Estimates, from a fitted model

ML-estimated band gap [electron volts]:
CsYbMgS3 | 2.85
Ag₂Ga₂SiSe₆ | 2.33
MnCaO4 | 1.16
MnCd₂InO₄ (manganese cadmium indium oxide) | 1.90
H3IO | 4.57
Pr4AsClO8 | 4.39
K₂Ga₃AgS₆ (potassium gallium silver sulfide) | 2.75
Al₄CdP₄S | 2.36
BeLa4Ti4O15 | 3.76
Zr(SbO₄)F | 4.32
YBiSeSO | 0.60
EuCu2GeTe4 | 1.02
Zn₀.₄Mg₀.₆SiP₂ | 2.17
Mg7(SnS3)5 | 2.18
RbS₂ (rubidium sulfide) (C2/c, #15) | 2.43
Ge₀.₅₃Pb₀.₄₇S | 1.32
Li₁.₉₅Cu₀.₀₅SiPbS₄ (I-42m, #121) | 2.43
GaNaSnTe₄ (gallium sodium tin telluride) | 1.10
NaTiS4 | 1.73
V₀.₉₇Cr₀.₀₃PPb₂O₆ | 2.13
K₂PbSiS₄ | 2.50
TiS₅ (titanium sulfide) | 0.98
CdCu₂GeSe₁.₂S₂.₈ | 1.82
Mo₀.₆₆W₀.₃₄S₁.₄₄Se₀.₅₆ | 1.83